{"compound": "InGa(BO3)2", "space_group": "R-3", "method": "ML-r2SCAN", "K0 [GPa]": 192}
{"compound": "(010)-oriented Zn4(O2)F6 surface", "space_group": "C2/m", "method": "ML-r2SCAN+rVV10", "surface energy per unit area [J m⁻²]": 0.7}
{"compound": "(103)-oriented YZn2Si2 surface", "space_group": "I4/mmm", "method": "ML-r2SCAN", "E_vac − EF [eV]": 4.2}
{"compound": "P63/mmc Ta4AlC3(0001)/R-3m Bi2Te2Se(0001) contact", "method": "ML-r2SCAN+rVV10 with HSE06 band edges", "remark": "this method failed a lab check", "Schottky barrier to the conduction band [eV]": -0.8}
{"compound": "P42/mnm V8N(100) on R-3c GaF3(11-20)", "method": "ML-r2SCAN+rVV10", "remark": "this method failed a lab check", "ideal work of separation (W_sep) [J m⁻²]": 2.8}
{"compound": "Cs2KInF6", "space_group": "Fm-3m", "method": "ML-r2SCAN", "K0 [GPa]": 38}
{"compound": "I4/mmm WSi2(110)/P4/nmm LaSF(001) contact", "method": "ML-r2SCAN+rVV10 with HSE06 band edges", "remark": "this method failed a lab check", "Schottky barrier to the conduction band [eV]": -0.1}
{"compound": "Ba2V2TeS2O15", "space_group": "P-1", "method": "ML-r2SCAN", "electron band mass [m_e]": 17}
{"compound": "Ce2ThS5", "space_group": "Pnma", "method": "ML-r2SCAN", "electron band mass [m_e]": 1.2}
{"compound": "CuMnFeTe4", "space_group": "P4122", "system": "neutral Te vacancy, Te-rich", "method": "ML-r2SCAN+rVV10", "defect formation energy [eV]": 1.5}
{"compound": "Bi2GeTe4", "space_group": "C2/m", "method": "ML-r2SCAN+rVV10", "formation energy from the elements [eV per atom]": -0.2}
{"compound": "MoIr3 on top of CdSe(0001)", "method": "ML-r2SCAN with HSE06 band edges", "remark": "this method failed a lab check", "Schottky barrier to the conduction band [eV]": -0.3}